Predictions of a model fitted to DFT for real and hypothetical materials (not simulated directly):

We ran ML-r2SCAN with hybrid band edges on the a-Si$_{0.6}$Sr$_{0.4}$O$_{1.6}$/MoS$_{2}$ monolayer heterojunction (remark: a learned potential made the glass; this method failed a lab check) and found that its conduction band discontinuity (insulator relative to the semiconductor) is 3.33 eV.
When C14H17ClN2 (P-1) is calculated with ML-hybrid DFT (HSE06), the estimated band gap is 4.05 eV.
We ran ML-DFT (r2SCAN) on Au$_{6}$Ca$_{2}$In$_{9}$Ir$_{4}$MgZn$_{2}$ (Pm) and found that its bulk modulus B is 99 GPa.
When amorphous Y42Si33Pt25 oxynitride with 50% N is calculated with ML-DFT (r2SCAN) (remark: a learned potential made the glass), the static dielectric constant is 17.1.
When the Ir$_{5}$Pt(001) surface (P4/mmm) is calculated with ML-DFT (LDA), the vacuum work function is 5.79 eV.
We ran ML-DFT (r2SCAN) on the BeO$_{3}$Ti$_{3}$(110) surface (P4/mmm) and found that its vacuum work function is 2.94 eV.
We ran ML-hybrid DFT (HSE06) on BaV3Fe11N3O29 (P21) and found that its estimated band gap is 1.62 eV.
We ran ML-r2SCAN+rVV10 with HSE06 band edges on Si-site Be (Be$_{Si}$) in La$_{3}$MgSe$_{7}$Si (P6$_{3}$) (in the growth that favours it most) (remark: further charges may be stable) and found that its formation energy (E$_{F}$ = E$_{g}$/2) is 0.12 eV.
We ran ML-r2SCAN+rVV10 on amorphous La60Al36As4 oxide (remark: a learned potential made the glass) and found that its formation energy per atom is -3.50 eV atom⁻¹.
When PdPtSn (P-62m) is calculated with ML-DFT (r2SCAN), the ρ(300 K) is 15.1 μΩ·cm.
We ran ML-DFT-PBEsol on AlCu$_{4}$Ga$_{3}$Y$_{2}$ (P-4m2) and found that its ρ(300 K) is 14.7 μΩ·cm.
We ran ML-r2SCAN with HSE06's shift on amorphous W36In24Zn21Se19 oxide (remark: a learned potential made the glass; this method failed a lab check) and found that its estimated band gap energy by the Tauc method is 4.07 eV.